Surrogate-model predictions

a TiRe(111) [Pm3̄m]/Co₂MnSi(111) [Fm3̄m] junction was studied in surrogate r2SCAN+rVV10, where its separation work equals 4.88 J/m^2.